Rough figures, taken from calculations and perturbed at random

approximate HSE06 run on monoclinic HfO2, vacant oxygen site next to a V_O vacancy (remark: at or just beyond a band edge in HSE06) finished: thermodynamic -3/-4 level above the valence band = 5.57 eV
approximate HSE06 run on α-Al2O3, Ca on Al's site next to Cl on O's site finished: reaction energy gain for Ca_Al(0) + Cl_O(+1) → Ca_Al–Cl_O(+1) = 0.75 eV